* Ti8O15 (#12): ML-hybrid DFT (HSE06) predicted band gap 0.72 eV
* Ba2LuNi3O7 (#47): ML-hybrid DFT (HSE06) predicted band gap 0.00 eV
* KTl7W2O10 (#1): ML-G₀W₀@HSE06 with spin-orbit coupling predicted band gap 3.59 eV
* RbKNaBAs2 (C2/m): ML-hybrid DFT (HSE06) predicted band gap 2.22 eV